Estimated by a model fitted to DFT

Task: estimate the ML-predicted HSE06 result for the nitrogen–hafnium complex (N_i–Hf_Al) in α-Al2O3.
Answer: binding energy of the complex (neutral pair from neutral constituents, isolated defects minus complex) 4.59 eV

Task: estimate the ML-HSE06 result for Al on Si's site next to a vacancy of Si in alpha-quartz SiO2 in P3221.
Answer: binding energy of the complex (neutral pair from neutral constituents, isolated defects minus complex) 1.82 eV

Task: estimate the surrogate HSE06 result for the nitrogen–phosphorus complex (N_i–P_Hf) in polar orthorhombic HfO2 in Pca21.
Answer: binding energy of the complex (neutral pair from neutral constituents, isolated defects minus complex) 3.26 eV

Task: estimate the estimated HSE06 result for the germanium–gallium complex (GeCu–GaO) in cuprite (Cu2O).
Answer: binding energy of the complex (Ga_O′ + Ge_Cu^× → (Ga_O–Ge_Cu)′, isolated defects minus complex) 0.97 eV

Task: estimate the ML-predicted HSE06 result for Ta on Ga's site next to Zn on Ga's site in β-Ga2O3 in C2/m.
Answer: binding energy of the complex (Ta_Ga^•• + Zn_Ga′ → (Ta_Ga–Zn_Ga)^•, isolated defects minus complex) 1.03 eV

Task: estimate the estimated HSE06 result for the iron–carbon complex (Fe_i–C_i) in Si-I.
Answer: binding energy of the complex (C_i^× + Fe_i^• → (C_i–Fe_i)^•, isolated defects minus complex) 1.09 eV

Task: estimate the ML-HSE06 result for the sodium–indium complex (NaIn–InO) in GaInO4Zn in P2/m (ordered mixed crystal).
Answer: binding energy of the complex (In_O^• + Na_In′′ → (In_O–Na_In)′, isolated defects minus complex) 1.63 eV

Task: estimate the surrogate HSE06 result for vanadium (V, which isn't a vacancy) on C's site next to interstitial C in 4H-SiC in P63mc.
Answer: binding energy of the complex (vanadium_C^× + C_i^× → (vanadium_C–C_i)^×, isolated defects minus complex) 1.92 eV

Q: What does surrogate HSE06 give for the niobium–germanium complex (NbB–GeB) in h-BN in P63/mmc?
A: The binding energy of the complex (Ge_B^• + Nb_B^•• → (Ge_B–Nb_B)^•••, isolated defects minus complex) is -1.47 eV.

Q: What does ML-estimated HSE06 give for the chromium–carbon complex (Cr_i–C_i) in cubic diamond (C)?
A: The binding energy of the complex (C_i^× + Cr_i^× → (C_i–Cr_i)^×, isolated defects minus complex) is 5.87 eV.

Task: estimate the ML-HSE06 result for Na on Ga's site next to interstitial Fe in wurtzite GaN in P63mc.
Answer: binding energy of the complex (neutral pair from neutral constituents, isolated defects minus complex) 4.56 eV

Task: estimate the estimated HSE06 result for the silicon–antimony complex (SiAl–SbAl) in wurtzite AlN in P63mc.
Answer: binding energy of the complex (neutral pair from neutral constituents, isolated defects minus complex) 1.03 eV